Estimates, from a fitted model

Columns: ML-estimated band gap [eV]; ML-estimated highest zone-center phonon frequency [meV]
RbAlMo2O8, 4.13 120
Eu2Co0.97Ni0.03Ge2S6O, 1.99 74
Ba2SiTe1.9S0.1Se2, 2.06 58
SmAsS4, 2.36 55
Nd0.3Y0.7Hf6N9, 1.96 94
NaRhGe2O6, 2.51 110
CdCu2SnSe3.6S0.4, 0.97 37
Rb2Si0.1Ge0.9B4O9, 5.59 180